A fitted model's guesses (not calculations).

[ML-r2SCAN] SnZnK2O3 in #198: ΔH_f = -1.57 eV atom⁻¹
[ML-r2SCAN with HSE06 band edges] GaInN2 in #88, H at an interstitial site, Δμ at the growth limit of lowest defect ΔH_f (remark: further charges may be stable): formation energy with the Fermi level at midgap = 0.37 eV
[ML-r2SCAN+rVV10] TaC(100)–1L SnO interface: work of adhesion W_adh for rigid separation = 0.74 J/m²
[ML-r2SCAN+D3] amorphous Sb0.19Se0.81 (remark: a learned potential made the glass): predicted band gap E_g excluding band-tail states = 1.09 eV
[ML-r2SCAN] Al2V6Ge4C3 in #15, (001) surface: work function = 4.89 eV
[ML-r2SCAN+rVV10] AlGd4N5 in #4, (201) surface: surface energy per unit area = 1.48 J/m²
[ML-r2SCAN+rVV10] BeZn2HgTe4 in #121, (001) surface, from the bulk band edges: E_vac − E_VBM = 5.06 eV
[ML-r2SCAN] PbSi3/amorphous Al2O3 stack, interfacial oxygen 7 nm⁻² (remark: a learned potential made the glass): work of adhesion W_ad for rigid separation = 2.07 J/m²
[ML-HSE06 with spin–orbit coupling] InxGa1−xP (x = 0.1875)/ZnSe heterostructure, (001) orientation, at the in-plane lattice constant of InP (remark: this method failed a lab check): valence band discontinuity ΔE_v (positive if higher in In0.1875Ga0.8125P) = 0.53 eV
[ML-r2SCAN+rVV10] amorphous Nb80Si18Pd2 oxide (remark: a learned potential made the glass): per-atom formation energy = -2.83 eV atom⁻¹
[ML-r2SCAN+rVV10 with HSE06 band edges] rock salt-type LiF(110) with a Cu(001) overlayer: electron Schottky barrier = 5.94 eV
[ML-r2SCAN] Al8Co2Y in #55, (110) surface: surface energy per unit area = 1.59 J/m²
[ML-r2SCAN+rVV10] amorphous La50Fe50 oxide (remark: a learned potential made the glass): per-atom formation energy = -3.01 eV atom⁻¹
[ML-r2SCAN] calcium metal in #229, Ge in dilute solid solution: heat of solution with respect to the pure elemental solute = -0.88 eV
[ML-r2SCAN] Hf2NaCs3O6 in #46, (001) surface: E_vac − E_VBM = 3.25 eV
[ML-DD-RSH-CAM] Ga4Sr2BaO9 in #26, missing O atom (remark: further charges may be stable): (+/0) defect level above the top of the valence band = 4.11 eV
[ML-r2SCAN] PdCs3Si4 in #59, (110) surface: E_vac − E_VBM = 1.61 eV
[ML-r2SCAN+rVV10] Zr3CdSe3S4 in #148: G-modulus = 20.8 GPa
[ML-RPBE] Rh4MnY2P3 in #115, (118) surface: E_ads(Cl) from RPBE = -1.82 eV
[ML-HSE06] phosphorus(V) sulfide in #2: predicted band-gap energy = 3.22 eV
[ML-r2SCAN+U] U3Ge3As2P4O24 in #14: m_e* = 36 m0
[ML-HSE06] Ti2Li2GeTeO9 in #11: optical permittivity ε_opt = 4.16
[an ML model of the study of adsorption in HSE06 (starting from r2SCAN's structures)] La3AsS3 in #11, (001) surface: E_ads of CO (HSE06) = -0.29 eV
[ML-r2SCAN] YP2 in #62, neutral missing Y atom, yttrium chemical potential at its upper limit: defect formation energy = 5.83 eV